{"formula": "lutetium oxide(1 1 0) surface", "sg": "I422", "case": "from the bulk band edges", "xc": "ML-r2SCAN meta-GGA", "electron affinity [eV]": 1.1}
{"formula": "Ba3IrPd", "sg": "Cmmm", "xc": "ML-r2SCAN meta-GGA", "interband part of Im ε(ω) at a photon energy of 0.5 eV": 19}
{"formula": "C9Ca14AgN3O5", "sg": "P-1", "xc": "ML-r2SCAN+rVV10 shifted to the HSE06 gap", "direct optical absorption coefficient α at λ = 589 nm [per μm]": 1}
{"formula": "BeGa2Se2S2", "sg": "R-3m", "case": "antisite Be on the Ga sublattice", "xc": "ML-r2SCAN+rVV10 with HSE06 band edges", "remark": "further charges may be stable", "Ec − ε(+/0) [eV]": 2.2}
{"formula": "Lu4ZnSnO", "sg": "Cmcm", "xc": "ML-r2SCAN meta-GGA", "reflectivity at 633 nm [%]": 52}
{"formula": "Na2La2US6", "sg": "C2/m", "xc": "ML-r2SCAN+rVV10", "separation between the lowest conduction band and the next one of the same spin [eV]": 0.1}
{"formula": "AgGeAsS", "sg": "R3m", "xc": "ML-r2SCAN meta-GGA", "θD (from mean phonon frequency) [K]": 327}
{"formula": "La3GaO", "sg": "Imm2", "xc": "ML-r2SCAN+rVV10", "interband part of Im ε(ω) at a photon energy of 1.5 eV": 27}
{"formula": "ScIrPtBi", "sg": "F-43m", "xc": "ML-r2SCAN meta-GGA", "cohesive energy including spin-orbit coupling [eV per atom]": 4.9}
{"formula": "CaZn3Fe8O16", "sg": "I-42d", "xc": "ML-r2SCAN+U+rVV10", "electron DOS mass mde [m₀]": 1.9}
{"formula": "RbCuS4", "sg": "P2_12_12_1", "xc": "ML-r2SCAN with spin–orbit coupling", "valence-band spin-splitting energy [meV]": 8.4}
{"formula": "NiPd3Se8", "sg": "C2/m", "xc": "ML-r2SCAN+rVV10", "mean imaginary dielectric constant ε₂ due to interband transitions at wavelengths of 800 to 2500 nm": 45}